# A fitted model's guesses for known or invented materials (not calculations)

Calculations on La2F3Ga2 (Cmcm) with ML-r2SCAN yield a plasma frequency of 2.53 eV.

Calculations on Bi2Mn2O7 (C2/m) with ML-HSE06 yield an electronic permittivity of 6.12.

Calculations on the (110) surface plane of Mg2Pb3 (Cmmm) with ML-r2SCAN+rVV10 yield a surface energy of 0.52 J/m2.

With ML-r2SCAN and r2SCAN+rVV10, we obtain for BaF2·6H2O (P321) an electronic permittivity of 2.18.

With ML-r2SCAN, we obtain for Y3GaO6 (P-3) a mean lattice thermal conductivity with one isotope of each element at 300 K by the Boltzmann equation in r2SCAN of 6.3 W/(m K).

Calculations on the Zr3Au/Ge(111) metal-semiconductor junction with ML-r2SCAN with HSE06 band edges (remark: this method failed a lab check) yield an electron barrier of 0.44 eV.

With ML-r2SCAN+rVV10 with HSE06 band edges, we obtain for P6_3/mmc InSe(0001) covered by P-3m1 SrZn2As2(0001) a valence offset (film less substrate) of 1.32 eV.

With ML-RPBE, we obtain for the (10-10) surface plane of Ag2GaAlO4 (P-3m1) an adsorption energy of N by RPBE of 3.42 eV.

Calculations on Ca15Mg6Sb4As2Te12 (C2/m) with ML-r2SCAN+rVV10 yield a shear modulus of 27.2 GPa.

Calculations on SrZr0.75Sn0.25O3/Y0.5Bi0.5ScO3 on YScO3(001) with an ML model of a dielectric-dependent hybrid + spin-orbit coupling (remark: this method failed a lab check) yield an electron barrier from the first layer into the second of -0.64 eV.

With ML-r2SCAN, we obtain for (Sr,Ta)Ox-inserted amorphous SiO2/HfO2 (inserted cations: 50% Sr, 50% Ta) (remark: a learned potential made the glass; this method failed a lab check; the HfO2 is largely crystalline) a threshold shift of -0.639 V.

With ML-r2SCAN+U, we obtain for Sr3SnV12O32 (Cm) a hole mass of 10.8 m_e.

With ML-r2SCAN, we obtain for the (201) surface plane of NbOAg (P4/nmm) a surface energy of 1.18 J/m2.

Calculations on the (100) surface of SrAl4Sb2O12 (I4/m) (from the bulk band edges) with ML-HSE06 yield an ionization energy of 8.24 eV.

With ML-r2SCAN+rVV10 with HSE06 band edges, we obtain for calcium at the bismuth position in bismuth triselenide (Bi2Se3) (R-3m) (in the growth that favours it most) (remark: further charges may be stable) a formation energy with Fermi level in mid gap of 0.32 eV.

Calculations on non-crystalline (SiO2)0.98(MgO)0.02 with ML-r2SCAN (remark: a learned potential made the glass) yield a formation energy of -2.92 eV/atom.

Calculations on Zr9Zn11AgPt16 (P2/m) with ML-r2SCAN yield an energy of formation of -0.88 eV/atom.

With ML-HSE06, we obtain for amorphous La61Si39 oxynitride with 25% N (remark: a learned potential made the glass) an estimated gap with tail states of 4.11 eV.

Calculations on the (130) surface plane of TaIr (Cmcm) with ML-PBEsol yield a surface energy of 2.75 J/m2.

Calculations on Fd-3m Si(111) covered by Fd-3m Si(100), lattice match 2 with ML-r2SCAN+rVV10 with HSE06 band edges yield a valence offset (film less substrate) of 0.02 eV.

Calculations on Ba3Sr3Sc2Al4O15 (C2) with ML-r2SCAN yield an energy of formation of -3.36 eV/atom.

With ML-HSE06, we obtain for sodium beryllate (Na2BeO2) (I-42d) an estimated band gap of 4.86 eV.

With ML-r2SCAN, we obtain for Th2CuNi3Ge4 (I4/mmm) a shear modulus of 69 GPa.

Calculations on the (001) surface plane of MnGeSi2N5 (Cm) (from the bulk band edges) with ML-HSE06 yield an ionization energy of 6.24 eV.

Calculations on fluorine at the oxygen position in Hf3ZrO8 (P1) with ML-r2SCAN with HSE06 band edges (remark: further charges may be stable) yield a transition level above valence band (+1/0) of 5.17 eV.

With ML-HSE06 on a learned potential's paths, we obtain for oxygen diffusion via vacancies in ordered inverse spinel dimagnesium titanate (ion charge: -2, path: the easiest) a migration barrier of 0.75 eV.

Calculations on amorphous Si81Sc13Mg6 oxide with an ML model of a learned potential yield a density of 2.36 g/cm³.

Calculations on Ru13P2 (P-1) with ML-r2SCAN yield a plasma frequency of 3.14 eV.

With ML-r2SCAN, we obtain for Li2HfN2 (P-3m1) an electronic permittivity of 6.47.

Calculations on non-crystalline As17Se83 with ML-HSE06 (remark: a learned potential made the glass) yield an estimated gap without tail states of 2.16 eV.

Calculations on TiCu on Si(111) with ML-r2SCAN yield an interface energy of -0.38 J/m².

Calculations on the (10-10) surface plane of AgTh2Ga2Si2N2 (P-3m1) with ML-r2SCAN+rVV10 yield a surface energy of 1.20 J/m2.